A fitted model's guesses:

## Rb$_2$NaNbSe$_4$ in I-42m
ML-HSE06 results
predicted minimum vertical band gap in the presence of SOC: 2.40 eV